These calculated values have been blurred a little, so none is exact

approximate HSE06 hybrid DFT run on HfZrO4 [Pc], Sc on Hf's site next to W on Hf's site, an ordered alloy finished: transition level below conduction band (+1/0) = 2.59 eV
approximate HSE06 hybrid DFT run on InGaZnO4 [P2/m], Si on Ga's site next to interstitial F, an ordered alloy (remark: Si_Ga–F_i(0) can rearrange into a lower defect; Si_Ga–F_i can rearrange into a lower defect; F_i can rearrange into a lower defect) finished: binding energy (positive if they attract) (Fermi level at mid-gap) = 0.23 eV
approximate HSE06 hybrid DFT run on As1 Ga1, migration of the Co interstitial, q = +1, unpaired electrons: 2 (remark: The search reached its limit of time before it had tried every likely hop, so a lower path is likelier than usual) finished: migration barrier (in all three dimensions) = 1.07 eV
approximate HSE06 hybrid DFT run on fluorite CaF2, Y substituting for Ca adjacent to a F-site vacancy (Y_Ca–V_F) finished: transition level above valence band (+1/0) = 7.38 eV